Estimated by a model fitted to DFT

ML-estimated HSE06 gives a vacant Se site beside a Se atom occupying a Zn site in zinc-blende ZnSe a binding energy when E_F lies at the valence band's top of 0.28 eV. ML-HSE06 predicts that S replacing a N atom next to W substituting for Ga in wurtzite GaN (remark: shallow levels aren't counted) has a ε(+1/0) − E_V of 3.12 eV. estimated HSE06 predicts that a complex of Se substituting for O and Ti on the Al site in α-Al2O3 (R-3c) has a binding energy (positive if they attract) (Se_O(+3) + Ti_Al(+1) → Se_O–Ti_Al(+4)) of -0.95 eV. ML-estimated HSE06 predicts that S in place of one O atom next to a Si_In substitution in cubic In2O3 (remark: shallow levels aren't counted) has a ε(+5/+3) above the valence band maximum of 0.81 eV.